# Predictions of a model fitted to DFT for materials that may not exist (not calculations)

compound & method & remark & E$_{form}$ [eV/atom] \\
\hline
amorphous Al60Si22P18 oxide & ML-r²SCAN+rVV10 & a learned potential made the glass & -2.98 \\
glassy NbTiO$_{x}$ (Nb:Ti = 62:38) & ML-r²SCAN+rVV10 & a learned potential made the glass & -3.00 \\
glassy Si-La-O-N (cation ratio Si:La = 61:39, N/(N+O) = 0.59) & ML-r²SCAN+rVV10 & a learned potential made the glass & -2.17 \\
amorphous In41Sn33Ti26 oxide & ML-r²SCAN+rVV10 & a learned potential made the glass & -2.19 \\
glassy Si-Ba-Al-O-N (cation ratio Si:Ba:Al = 71:16:13, N/(N+O) = 0.43) & ML-r²SCAN+rVV10 & a learned potential made the glass & -2.21 \\
amorphous Co30Cu39Se31 & ML-r²SCAN+rVV10 & a learned potential made the glass & -0.01 \\
amorphous Hf72Y15Al13 oxide & ML-r²SCAN+rVV10 & a learned potential made the glass & -3.70 \\
glassy PbSiLaWO$_{x}$ (Pb:Si:La:W = 53:22:16:9) & ML-r²SCAN+rVV10 & a learned potential made the glass & -2.32 \\
glassy BLaSiO$_{x}$ (B:La:Si = 62:21:17) & ML-r²SCAN+rVV10 & a learned potential made the glass & -2.92 \\
glassy InGeSnO$_{x}$ (In:Ge:Sn = 53:36:11) & ML-r²SCAN+rVV10 & a learned potential made the glass & -1.77 \\
amorphous In79Ga14Sn7 oxide & ML-r²SCAN+rVV10 & a learned potential made the glass & -1.80 \\
glassy TaHfAlO$_{x}$ (Ta:Hf:Al = 68:25:7) & ML-r²SCAN+rVV10 & a learned potential made the glass & -3.19 \\
amorphous Si77B20Ba3 oxide & ML-r²SCAN+rVV10 & a learned potential made the glass & -2.91 \\
glassy Al-Ta-O-N (cation ratio Al:Ta = 67:33, N/(N+O) = 0.41) & ML-r²SCAN+rVV10 & a learned potential made the glass & -2.35 \\
glassy Sb–Te–Se (3 at.% Sb, 5 at.% Te and 92 at.% Se) & ML-r²SCAN+rVV10 & a learned potential made the glass & 0.09 \\
glassy Al-W-Si-O-N (cation ratio Al:W:Si = 63:28:9, N/(N+O) = 0.06) & ML-r²SCAN+rVV10 & a learned potential made the glass & -2.71 \\